PtWSe₃ in P3 / ML-r2SCAN+rVV10 / reflectance (550 nm): 36.7 %
Cu8B3Pt9Rh9 in C2/m / ML-r²SCAN / reflectance (550 nm): 66.1 %
Ca₄PdAu in I4₁/amd / ML-r²SCAN / reflectance (550 nm): 73.3 %
La₂Ta₈Fe₄Mo₂N₇ in C2 / ML-r²SCAN / reflectance (550 nm): 50.6 %
Zr₅Bi₇ in C2/m / ML-r²SCAN / reflectance (550 nm): 51.5 %
La2Cu4Ge3Si in P-4m2 / ML-r²SCAN / reflectance (550 nm): 50.6 %
Zr₅CTe₃ in Cmmm / ML-r²SCAN / reflectance (550 nm): 45.4 %
SrSnGe₂IrPt₃Rh₂ in P4/nmm / ML-r²SCAN / reflectance (550 nm): 55.3 %
CaHf₂Fe in Cmcm / ML-r²SCAN / reflectance (550 nm): 51.5 %
V₁₅Zn₃Mo₆Pt₆W₂ in P4mm / ML-r²SCAN / reflectance (550 nm): 61.9 %
Y6PAs2S3 in C2/m / ML-r2SCAN+rVV10 / reflectance (550 nm): 14.4 %
Tl₃Se₂O in Immm / ML-r2SCAN+rVV10 / reflectance (550 nm): 37.6 %
VPd6Zn5 in Cmmm / ML-r²SCAN / reflectance (550 nm): 60.9 %
Sc₄Fe₅NiIr₂Ru₃ in I4/mmm / ML-r²SCAN / reflectance (550 nm): 54.6 %
Ba₇Zn₁₂Sn₄PdPt₁₆ in P1̄ / ML-r²SCAN / reflectance (550 nm): 54.4 %
LaCdZnGe₂ in I4̄m2 / ML-r²SCAN / reflectance (550 nm): 52.9 %
La₃TiP₅ in P6₃/mcm / ML-r²SCAN / reflectance (550 nm): 45.4 %
VCrRhPt in I4̄m2 / ML-r²SCAN / reflectance (550 nm): 62.5 %
Y₂Ti₆NbPd₃N₃ in P4/mmm / ML-r²SCAN / reflectance (550 nm): 50.5 %
Y₄Al₄In₆NiRu₇ in P4₂/mcm / ML-r²SCAN / reflectance (550 nm): 47.4 %
Y3Mg4Mn2Zn6 in Pmm2 / ML-r²SCAN / reflectance (550 nm): 58.6 %
CuSbSe2 in Cm / ML-r2SCAN+rVV10 / reflectance (550 nm): 39.9 %
SrAu₉Ag₂ in P4/mmm / ML-r²SCAN / reflectance (550 nm): 66.3 %
Hf₂Al₆Ga₆Ni₇ in Pbcm / ML-r²SCAN / reflectance (550 nm): 52.7 %